| formula | symmetry | functional | bulk modulus [GPa] |
|---|---|---|---|
| Cs2CaTaO4F | Cmcm | ML-DFT (r2SCAN) | 44.0 |